Learned estimates of DFT results for known or invented materials.

According to ML-r2SCAN with HSE06 band edges, a film of HfMo2 on α-Ga2O3 (0001) (remark: this method failed a lab check) has a Schottky barrier height for holes of 4.51 eV.
According to ML-r2SCAN + spin-orbit coupling, monoclinic NaH2PO2 (C2/m, #12) has a k-linear conduction-band spin-splitting coefficient of 0.0000 eV Å.
According to ML-r2SCAN+U+rVV10, orthorhombic Cs2LiCoBr6 (Immm, #71) has an effective electron mass in the c direction of 6.5 m_0.
According to ML-r2SCAN+rVV10, orthorhombic Y5CrTe5 (Cmc2_1, #36) has a best-axis ρλ of 44.4 ×10⁻¹⁶ Ω m².